Machine-learning estimates for possibly hypothetical materials

Formula & Space group & Method & Result \\
\hline
AsGe2Sr5 & No. 140 & ML-r²SCAN & shear modulus G 26 GPa \\
Sm2MgCoGeIO11 & P312 & ML-r²SCAN & formation energy per atom -2.2 eV atom⁻¹ \\